Machine-learning estimates, not calculations

* K₂HgO₂ (110) [I4/mmm] with a Ni₂Ge (001) [Pnma] overlayer: surrogate r2SCAN+rVV10 (remark: this method failed a lab check: work of separation) interfacial work of separation 1.31 J/m²
* Zr (0001) coating on ZrSi (111) (FeB type): surrogate r2SCAN+rVV10 (remark: this method has passed no lab check, and failed one on pairs that react) interfacial work of separation 3.4 J/m²
* Pnma Sb2Se3(101) on Fd-3m Ge(110): surrogate r2SCAN+rVV10 interfacial work of separation 0.73 J/m²
* TiRe (100) [Pm3̄m] with a Cu₃Al (001) [Pmmn] overlayer: surrogate r2SCAN+rVV10 interfacial work of separation 4.08 J/m²
* Mg (101̄1) [P6₃/mmc] with a ZrSiS (001) [P4/nmm] overlayer: surrogate r2SCAN+rVV10 interfacial work of separation 0.88 J/m²
* HoMg (100) [Pm3̄m] with a FePt (001) [P4/mmm] overlayer: surrogate r2SCAN+rVV10 interfacial work of separation 4.02 J/m²
* Cs₂TeCl₆ (110) [Fm3̄m] with an Au (100) [Fm3̄m] overlayer: surrogate r2SCAN+rVV10 (remark: this method failed a lab check: work of separation) interfacial work of separation 0.36 J/m²
* Al₂O₃ (0001) [R3̄c] with a CrB₄ (001) [Pnnm] overlayer: surrogate r2SCAN+rVV10 (remark: this method failed a lab check: work of separation) interfacial work of separation 1.51 J/m²
* F-43m HfPdSn(110) on F-43m AlSb(110): surrogate r2SCAN+rVV10 interfacial work of separation 2.32 J/m²
* P4/mmm PdHg(111) on I4/mmm TiAl3(101): surrogate r2SCAN+rVV10 interfacial work of separation 3.38 J/m²
* NiTiO₃ (101̄1) [R3̄] with a WP₂ (010) [Cmc2₁] overlayer: surrogate r2SCAN+rVV10 (remark: this method failed a lab check: work of separation) interfacial work of separation 1.27 J/m²
* Pm-3m NdZn(110) on P42/mnm IrO2(100): surrogate r2SCAN+rVV10 interfacial work of separation 4.41 J/m²
* BaTe₃ (100) [P4̄2₁m] with an AlP (110) [F4̄3m] overlayer: surrogate r2SCAN+rVV10 interfacial work of separation 0.43 J/m²
* Fm-3m Co2FeGa(111) on Fm-3m Al(111): surrogate r2SCAN+rVV10 interfacial work of separation 4.18 J/m²
* P42/mnm MoO2(001) on P63/mmc V2AlC(0001): surrogate r2SCAN+rVV10 interfacial work of separation 3.78 J/m²
* P4/nmm ZrSiS(001) on P212121 ZnO2H2(001): surrogate r2SCAN+rVV10 (remark: this method failed a lab check: work of separation) interfacial work of separation 0.82 J/m²
* Ni₃Si (100) [Pm3̄m] with a Pd₃Sn (100) [Pm3̄m] overlayer: surrogate r2SCAN+rVV10 interfacial work of separation 4.31 J/m²
* SiO₂ (101̄1) [P3₂21] with a NbGe₂ (101̄0) [P6₂22] overlayer: surrogate r2SCAN+rVV10 (remark: this method failed a lab check: work of separation) interfacial work of separation 2.22 J/m²
* Ru (101̄1) [P6₃/mmc] with a ZrNi₃ (0001) [P6₃/mmc] overlayer: surrogate r2SCAN+rVV10 interfacial work of separation 4.73 J/m²
* La₄Ti₃O₁₂ (011̄2) [R3̄] with a Ta₂AlC (0001) [P6₃/mmc] overlayer: surrogate r2SCAN+rVV10 (remark: this method failed a lab check: work of separation) interfacial work of separation 1.72 J/m²
* SrSnO₃ (001) [Pnma] with a MoSe₂ (0001) [P6₃/mmc] overlayer: surrogate r2SCAN+rVV10 interfacial work of separation 0.41 J/m²
* TaO₂ (100) [P4₂/mnm] with a Mo₅Ge₃ (100) [I4/mcm] overlayer: surrogate r2SCAN+rVV10 interfacial work of separation 1.37 J/m²
* Pm-3m HoTl(110) on Im-3m Ra(110): surrogate r2SCAN+rVV10 interfacial work of separation 1.32 J/m²
* SrO (100) [Fm3̄m] with a RbCl (110) [Fm3̄m] overlayer: surrogate r2SCAN+rVV10 interfacial work of separation 0.29 J/m²
* Ta₂O₅ (110) [C2/c] with a PbTi₃O₇ (001) [P2₁/m] overlayer: surrogate r2SCAN+rVV10 interfacial work of separation 1.45 J/m²
* R32 Ni3Se2(01-12) on F-43m TmNiSb(100): surrogate r2SCAN+rVV10 (remark: this method failed a lab check: work of separation) interfacial work of separation 1.66 J/m²
* Fm-3m VN(100) on Fm-3m ThGe(100): surrogate r2SCAN+rVV10 interfacial work of separation 1.61 J/m²
* SiO₂ (001) [P4₃2₁2] with a SrMoO₄ (001) [I4₁/a] overlayer: surrogate r2SCAN+rVV10 interfacial work of separation 2.08 J/m²
* ZnSe (100) [F4̄3m] with a KH (100) [Fm3̄m] overlayer: surrogate r2SCAN+rVV10 interfacial work of separation 0.81 J/m²
* Nb₃Si₂ (110) [P4/mbm] with a PtCoO₂ (0001) [R3̄m] overlayer: surrogate r2SCAN+rVV10 interfacial work of separation 6.71 J/m²
* Al₂O₃ (100) [C2/m] with a LaRh (010) [Cmcm] overlayer: surrogate r2SCAN+rVV10 (remark: this method failed a lab check: work of separation) interfacial work of separation 0.65 J/m²
* TiO₂ (100) [P4₂/mnm] with a Cu (111) [Fm3̄m] overlayer: surrogate r2SCAN+rVV10 (remark: this method failed a lab check: work of separation) interfacial work of separation 0.78 J/m²